Machine-learning estimates, not calculations

| formula | theory | remark | result |
|---|---|---|---|
| rhombohedral LiPb (01-12)/cubic NaBr (110) | surrogate r2SCAN+rVV10 | this method failed a lab check: work of separation | ideal work of separation (W_sep) 0.41 J/m² |
| cubic RhSi (110)/orthorhombic Bi2Al4O9 (100) | surrogate r2SCAN+rVV10 | this method failed a lab check: work of separation | ideal work of separation (W_sep) 0.43 J/m² |
| C-terminated Ti3AlC (001) with a Pt3Sn (111) overlayer | surrogate r2SCAN+rVV10 | this method has passed no lab check, and failed one on pairs that react | separation work 3.52 J/m² |
| R-3m HgIn(10-14) on I4/mmm WSi2(001) | surrogate r2SCAN+rVV10 | - | ideal work of separation (W_sep) 1.59 J/m² |
| hexagonal NbSe2 (0001)/orthorhombic Fe3C (110) | surrogate r2SCAN+rVV10 | - | ideal work of separation (W_sep) 1.47 J/m² |
| I4/mcm RbN3(001) on P-4m2 AlInP2(001) [zincblende (100)] | surrogate r2SCAN+rVV10 | - | ideal work of separation (W_sep) 0.46 J/m² |
| hexagonal Ta2AlC (0001)/hexagonal Ti2AlN (0001) | surrogate r2SCAN+rVV10 | - | ideal work of separation (W_sep) 6.21 J/m² |
| tetragonal Y2BiO2 (101)/cubic Nb3Pt (100) | surrogate r2SCAN+rVV10 | - | ideal work of separation (W_sep) 2.37 J/m² |
| Ti-terminated Ti2AlN (0001) with a Ni (111) overlayer | surrogate r2SCAN+rVV10 | this method has passed no lab check, and failed one on pairs that react | separation work 5.64 J/m² |
| cubic ThN (111)/tetragonal Mo5Si3 (101) | surrogate r2SCAN+rVV10 | - | ideal work of separation (W_sep) 3.5 J/m² |
| orthorhombic W2C (010)/cubic Co (111) | surrogate r2SCAN+rVV10 | - | ideal work of separation (W_sep) 4.86 J/m² |
| cubic ErAs (100)/tetragonal Sn (101) | surrogate r2SCAN+rVV10 | - | ideal work of separation (W_sep) 0.89 J/m² |
| cubic Nb (110)/SiO2 (100) [P4_12_12] | surrogate r2SCAN+rVV10 | this method failed a lab check: work of separation | ideal work of separation (W_sep) 2.76 J/m² |
| cubic YMg (100)/orthorhombic BaZnF4 (110) | surrogate r2SCAN+rVV10 | this method failed a lab check: work of separation | ideal work of separation (W_sep) 2.35 J/m² |
| cubic Pd3Sn (110)/hexagonal ThIr5 (10-10) | surrogate r2SCAN+rVV10 | - | ideal work of separation (W_sep) 3.39 J/m² |
| tetragonal SrNb4O6 (001)/orthorhombic RuP2 (010) | surrogate r2SCAN+rVV10 | this method failed a lab check: work of separation | ideal work of separation (W_sep) 1.37 J/m² |
| trigonal TiSe2 (0001)/trigonal Mg3Nb6O11 (0001) | surrogate r2SCAN+rVV10 | this method failed a lab check: work of separation | ideal work of separation (W_sep) 1.28 J/m² |
| Cd(0001) on Ti-ended TiB2(0001) (aluminium diboride structure) | surrogate r2SCAN+rVV10 | this method has passed no lab check, and failed one on pairs that react | separation work 3.21 J/m² |
| rhombohedral KYS2 (0001)/trigonal SrMg2Bi2 (0001) | surrogate r2SCAN+rVV10 | - | ideal work of separation (W_sep) 0.51 J/m² |
| hexagonal HfB2 (0001)/trigonal MgI2 (0001) | surrogate r2SCAN+rVV10 | this method failed a lab check: work of separation | ideal work of separation (W_sep) 0.45 J/m² |
| trigonal GeO2 (10-10)/trigonal SiO2 (10-10) | surrogate r2SCAN+rVV10 | - | ideal work of separation (W_sep) 4.73 J/m² |
| Cmcm ScSi(001) on P63/mmc Re(0001) | surrogate r2SCAN+rVV10 | - | ideal work of separation (W_sep) 3.55 J/m² |
| tetragonal Ti5Si4 (001)/tetragonal MgTa2O6 (100) | surrogate r2SCAN+rVV10 | this method failed a lab check: work of separation | ideal work of separation (W_sep) 1.94 J/m² |
| cubic CdS (110)/orthorhombic Rh2S3 (010) | surrogate r2SCAN+rVV10 | - | ideal work of separation (W_sep) 0.97 J/m² |